Machine-learning estimates, not calculations

According to ML-estimated r2SCAN+rVV10, monoclinic Pt₅Se₄(001) covered by hexagonal MoC(112̄0) has a work of separation of 2.27 J/m².
At the ML-estimated r2SCAN+rVV10 level, monoclinic Pd₅B₂(201) covered by hexagonal Ru(101̄1) shows a work of separation of 4.09 J/m².
According to ML-estimated r2SCAN+rVV10, tetragonal LaCuOSe(100) covered by CsCl-type NdHg(100) (remark: this method failed a lab check: work of separation) has a work of separation of 1.72 J/m².
According to ML-estimated r2SCAN+rVV10, rhombohedral ScBO₃(101̄4) covered by bcc Ta(100) (remark: this method failed a lab check: work of separation) has a work of separation of 1.32 J/m².
According to ML-estimated r2SCAN+rVV10, cubic Ba₃SnO(111) covered by fluorite-type NiSi₂(111) has a work of separation of 1.96 J/m².
According to ML-estimated r2SCAN+rVV10, cubic YB₆(110) covered by cubic HfC(100) has a work of separation of 2.64 J/m².
According to ML-estimated r2SCAN+rVV10, cubic InAs(110) covered by TiSi₂(010) [Cmcm] (remark: this method failed a lab check: work of separation) has a work of separation of 1.58 J/m².
According to ML-estimated r2SCAN+rVV10, orthorhombic Pd₃S(110) covered by bcc W(110) has a work of separation of 4.04 J/m².